crystal, space group, functional, c_V(298 K) [J/g·K]
ordered ZnTe0.2S0.8, I-4m2, ML-DFT (r2SCAN), 0.393
Ca2YSbO6, P21/c, ML-DFT (r2SCAN), 0.507
Ag2CdP2S6, C2/c, ML-r2SCAN+rVV10, 0.410
BeGe2B2O8, P-1, ML-DFT (r2SCAN), 0.606
SnSr3O, Pm-3m, ML-r2SCAN+rVV10, 0.295
Li3YPa3Cl21, Fdd2, ML-r2SCAN+rVV10, 0.420
Mg30MnCaO32, P4/mmm, ML-DFT (r2SCAN), 0.890
AlMgGd3S7, P63, ML-DFT (r2SCAN), 0.360